## orthorhombic V₂RuGa [No. 71]
ML-DFT (r2SCAN) results
interband ε2 (2 eV): 29.1

## monoclinic Mg₂Ga₅ [No. 15]
ML-DFT (r2SCAN) results
interband ε2 (2 eV): 29.0

## orthorhombic Pd₂Ru₃Pt₃ [No. 47]
ML-DFT (r2SCAN) results
interband ε2 (2 eV): 29.2

## trigonal Hf₂ZrPt₃ [No. 164]
ML-DFT (r2SCAN) results
interband ε2 (2 eV): 14.0

## tetragonal Ta₆ZnAl [No. 107]
ML-DFT (r2SCAN) results
interband ε2 (2 eV): 24.6

## tetragonal LaRu₂Si₂ [No. 129]
ML-DFT (r2SCAN) results
interband ε2 (2 eV): 17.4

## tetragonal ZnFe₂WN₂ [No. 131]
ML-DFT (r2SCAN) results
interband ε2 (2 eV): 18.4

## ScCrRh2 [Cmme]
ML-DFT (r2SCAN) results
interband ε2 (2 eV): 21.4

## tetragonal NbFeSn₅Ge₂Pt [No. 123]
ML-DFT (r2SCAN) results
interband ε2 (2 eV): 30.2

## hexagonal TiAuHf [No. 189]
ML-DFT (r2SCAN) results
interband ε2 (2 eV): 22.7

## hexagonal Sr₂RhGa₂ [No. 191]
ML-DFT (r2SCAN) results
interband ε2 (2 eV): 12.3

## YMgZr4Pd8 [C2/m]
ML-DFT (r2SCAN) results
interband ε2 (2 eV): 14.5

## hexagonal Mg₃Ga₃Zn [No. 176]
ML-DFT (r2SCAN) results
interband ε2 (2 eV): 23.4

## Fe4EuCo5 [Pbam]
ML-DFT (r2SCAN) results
interband ε2 (2 eV): 22.1

## monoclinic Al₇Ru₃ [No. 12]
ML-DFT (r2SCAN) results
interband ε2 (2 eV): 14.5

## La2Ag2In [P4/mbm]
ML-DFT (r2SCAN) results
interband ε2 (2 eV): 14.5